Task: estimate the ML-r2SCAN+rVV10 with HSE06 band edges result for P21/c La2Si2O7(001) on Pna21 MgGeN2(010).
Answer: valence offset (film less substrate) -1.39 eV

Task: estimate the ML-r2SCAN+rVV10 with HSE06 band edges result for PtTe₂ monolayer supported on Au(100) (remark: this method failed a lab check).
Answer: electron barrier 0.79 eV

Q: What does ML-DFT (r2SCAN) give for La5Zn4 in C2/m?
A: The plasma frequency is 2.36 eV.

Task: estimate the ML-DFT (r2SCAN) result for Y₄In₃Al in I4/mmm.
Answer: shear modulus 26.2 GPa

Task: estimate the ML-r2SCAN+rVV10 result for Sc₃As₂Se₄ in P-6m2.
Answer: formation energy -1.43 eV/atom

Q: What does ML-DFT (r2SCAN) give for BiB₄O₆(OH)₃ in P-1?
A: The static dielectric constant is 8.5.

Q: What does ML-r2SCAN+rVV10 with HSE06 band edges give for P-4m2 HgCdTe2(112) [zincblende (110)] on Pnma Sr2Si(100)?
A: The valence offset (film less substrate) is -0.56 eV.

Q: What does ML-r2SCAN+rVV10 give for Pnnm RuSb2(110) on P21/m ZrSe3(001) (remark: this method failed a lab check)?
A: The work of separation is 0.41 J/m².

Q: What does ML-DFT (r2SCAN) give for Pt₂RuO₆ in P4₂/mnm?
A: The shear modulus is 90 GPa.

Q: What does ML-r2SCAN with HSE06 band edges give for interstitial indium in ZnIn₂O₄ in Fd-3m (Δμ at the growth limit of lowest defect ΔHf) (remark: further charges may be stable)?
A: The formation energy with Fermi level in mid gap is -1.67 eV.

Task: estimate the ML-DFT (r2SCAN) result for the (0001) facet of Sc₂B₂Se in P-6m2.
Answer: surface energy 1.24 J/m2

Task: estimate the ML-HSE06+SOC result for InP/ZnSe0.875Te0.125 on InP(001) (remark: this method failed a lab check).
Answer: hole barrier from the first layer into the second 0.09 eV

Task: estimate the ML-DFT (r2SCAN) result for AlO(OH) in Pnma.
Answer: electronic permittivity 2.90

Q: What does ML-DFT (r2SCAN) give for a dilute solid solution of ruthenium in W?
A: The heat of solution from its element is 0.86 eV.

Task: estimate the ML-r2SCAN+rVV10 with HSE06 band edges result for the monoclinic LiTa₃O₈(010)/tetragonal ZnSnP₂(101) heterojunction, lattice match 2.
Answer: valence offset (film less substrate) -3.53 eV

Q: What does ML-DFT (r2SCAN) give for NiPd₃Rh₂ in P1?
A: The formation energy is 0.06 eV/atom.

Task: estimate the ML-DD-RSH-CAM result for a platinum-for-barium substitution in BaSi₇N₁₀ in Pc (remark: further charges may be stable).
Answer: transition level above valence band (0/-1) 3.00 eV

Q: What does ML-DFT (r2SCAN) give for AgPtAuO4 in P-3m1?
A: The shear modulus is 23.2 GPa.

Q: What does ML-r2SCAN with hybrid band edges give for amorphous Ho₀.₅Sr₀.₅O₁.₀₇N₀.₁₂ in contact with GaN (remark: a learned potential made the glass; this method failed a lab check; 4f levels left out)?
A: The electron barrier is 1.07 eV.

Task: estimate the ML-r2SCAN+rVV10 with HSE06 band edges result for rhombohedral Bi₂Se₃(0001) contacted by hexagonal Nb₂AlC(0001) (remark: this method failed a lab check).
Answer: electron barrier -0.60 eV

Q: What does ML-hybrid DFT (HSE06) give for Hf₂Sc₃Cu₃TeO₁₈ in P6₃?
A: The estimated band gap is 2.61 eV.

Q: What does ML-hybrid DFT (HSE06) give for melt-quenched amorphous Ga–As–Sb–Se (4 at.% Ga, 11 at.% As, 18 at.% Sb and 67 at.% Se) (remark: a learned potential made the glass)?
A: The estimated gap without tail states is 1.73 eV.

Q: What does ML-DFT (r2SCAN) give for Sr₃Al₂O₆ in I-4?
A: The formation energy is -3.16 eV/atom.

Task: estimate the ML-r2SCAN+rVV10 result for tetragonal MnPt(110) covered by monoclinic InGa₃N₄(010) [wurtzite (11-20)] (remark: this method failed a lab check).
Answer: work of separation 2.48 J/m²